# Output of a DFT surrogate for known or invented materials (not simulated directly)

Q: What does ML-r²SCAN+rVV10 give for Rb3Na6Sr3SbAs4 (space group P21/c)?
A: The formation enthalpy is -0.78 eV/atom.

Q: What does ML-r²SCAN give for Ti2SiAg8Au2S10 (space group P3m1)?
A: The electronic contribution to the dielectric constant is 7.93.

Q: What does ML-r²SCAN give for Ta6Mn9Nb2GaNiRu (space group F-43m)?
A: The predicted energy gap is 0.00 eV.

Task: estimate the ML-r²SCAN with HSE06's shift result for a-GeAsTeS (atomic ratio Ge:As:Te:S = 40:28:21:11) (remark: a learned potential made the glass; this method failed a lab check).
Answer: predicted E_Tauc 0.49 eV